crystal & space group & functional & result \\
\hline
Cs$_{8}$Br$_{5}$F$_{3}$ & R$\bar{3}$m, #166 & ML-r2SCAN+rVV10 shifted to the HSE06 gap & direct absorption coefficient at 589 nm 0.0 per μm \\
Ag2MgYF7 & Imm2 & ML-DFT (r2SCAN) & highest polar LO phonon frequency 553 1/cm \\